At the ML-r2SCAN+rVV10 level, ordered SnTe0.5Se1.5 [Pm, monoclinic] shows an electron effective mass along c of 0.3 m_0.

At the ML-r²SCAN level, BaSrGeO4 [P212121] shows a highest polar LO phonon frequency of 799 cm-1.

At the ML-r2SCAN with HSE06 band edges level, N on O's site in ErAsO4 [I41/amd] (in the growth that favours it most) (remark: further charges may be stable) shows an E_form at the VBM (q = 0) of 3.5 eV.

According to ML-r²SCAN, Ni2NbGa [P6_3/mmc, hexagonal] has an imaginary part of the dielectric constant due to interband transitions at 5 eV of 9.

According to ML-HSE, Zn4Sb2Te [I-42d, tetragonal] has an estimated Eg (with SOC) of 1.1 eV.

At the ML-r²SCAN level, FeSr2CuN [P4/mmm, tetragonal] shows a mean interband ε″ (800–2500 nm) of 15.

At the ML-HSE level, Zr_Sc in Y3ScO6 [R-3, rhombohedral] (remark: further charges may be stable) shows a (0/1-) defect level below the bottom of the conduction band of 0.6 eV.

According to ML-r2SCAN+rVV10, InPa2Te4 [Imm2] has an RMS Fermi velocity of 1.4 ×10⁵ m/s.